| formula | symmetry | theory | remark | r2SCAN gap without the coupling [eV] |
|---|---|---|---|---|
| NaGaV2O7 | P2_1/c, No. 14 | ML-r2SCAN | - | 3.2 |
| Na3Gd2(BO3)3 | Amm2, No. 38 | ML-r2SCAN | - | 4.4 |
| C8H11Cl2N3O4 | P-1, No. 2 | ML-r2SCAN | - | 3.5 |
| Pr2MoWN6 | R3m | ML-r2SCAN | 4f levels left out | 1.3 |
| Y2AgSbS5 | Cmc2_1, No. 36 | ML-r2SCAN | - | 0.7 |
| S12H12FeBr2N6 | Imma | ML-r2SCAN | - | 1.0 |
| In2GeTe4 | P3, No. 143 | ML-r2SCAN | - | 0.8 |
| Lu2SeS2 | R-3m, No. 166 | ML-r2SCAN | - | 2.4 |
| KNaAlTlO4 | C2 | ML-r2SCAN | - | 2.2 |
| Mg2CdO3 | Cc, No. 9 | ML-r2SCAN | - | 2.3 |
| LuCuSiS4 | C2/c | ML-r2SCAN | - | 1.8 |
| Cs4Ru2SI10 | Pbca, No. 61 | ML-r2SCAN | - | 0.7 |